Estimates, from a fitted model

Columns: ML-estimated polycrystalline shear modulus [gigapascals]; ML-estimated enthalpy of formation from the elements [eV/atom]; ML-estimated volume modulus [GPa]
Y2Li2MgBr10, 10.0, -2.00, 20.4
Nb0.2Ta0.8Si2, 154, -0.49, 193
NiMo2, 104, -0.04, 260
Na2Zr3S2O11, 38.7, -2.68, 73
TbW2, 64, 0.04, 168
Mg0.9988Ba0.0012CO3, 67, -2.32, 110
RbLu4Re2BiS12, 23.8, -1.40, 48.7
Ti4InC3, 127, -0.89, 179
MnAsPt, 27.3, -0.46, 111
HoOs2 (No. 194), 79, -0.31, 224
Co3MoW3, 120, -0.03, 297
Mg1.5Zn0.5Si0.79Sn0.2Sb0.01 (No. 225), 45.2, -0.20, 56
YSiPd, 59, -1.05, 118
CuZrO3, 56, -2.56, 113
Mn4Sn11, 32.1, -0.06, 59
Pb2Rh3F13, 23.4, -1.96, 53
Ru5Si, 119, -0.16, 280
MnCrNi, 72, -0.12, 133
Co2NaTbO4, 59, -2.19, 120
VFeSb2, 51, -0.15, 89
Al0.8Mo0.0704Co6.32W0.8096, 101, -0.09, 209
Nb2NC, 187, -0.95, 310
NdRu3B0.18C0.82, 76, -0.26, 209
Mg2Si0.79Sn0.2As0.006Sb0.004, 44.3, -0.24, 52